# Machine-learning estimates for real and hypothetical materials (not calculations)

Crystal & Functional & Remark & n-SBH [eV] \\
\hline
hexagonal copper scandium oxide (11-20) with a tetragonal SrGa4(112) overlayer & ML-r2SCAN+rVV10 with HSE06 band edges & this method failed a lab check & 1.6 \\
rhombohedral alumina(01-12) with an orthorhombic platinum silicide (011) overlayer & ML-r2SCAN+rVV10 with HSE06 band edges & this method failed a lab check & 3.7 \\
orthorhombic dicalcium silicide (011) with a fcc copper(100) overlayer & ML-r2SCAN+rVV10 with HSE06 band edges & this method failed a lab check & 0.4 \\
rhombohedral KTbS2(0001) with a β-WP2(010) overlayer, fit 3 & ML-r2SCAN+rVV10 with HSE06 band edges & this method failed a lab check; 4f levels left out & 2.9 \\